| Crystal | Symmetry | Case | Method | Remark | Result |
|---|---|---|---|---|---|
| β-Al0.5In0.25Ga1.25O3/β-Al1.25In0.5Ga0.25O3, (001) orientation, at the in-plane lattice constant of β-Al0.75In0.25GaO3 | - | - | an ML model of a dielectric-dependent hybrid with spin–orbit coupling | this method failed a lab check | barrier height for electrons going from β-Al0.5In0.25Ga1.25O3 to β-Al1.25In0.5Ga0.25O3 0.2 eV |
| non-crystalline GeTeSe (atomic ratio Ge:Te:Se = 52:19:29) | - | - | ML-r2SCAN with HSE06's shift | a learned potential made the glass; this method failed a lab check | estimated optical band gap (Tauc) 0.5 eV |
| FeSe | P4/nmm | at 300 K | ML-r2SCAN+rVV10 | - | κL (isotopically pure) 7 W/m-K |
| AgCuTe3Zr | C2/m | - | ML-HSEsol | - | formation energy per atom -0.6 eV per atom |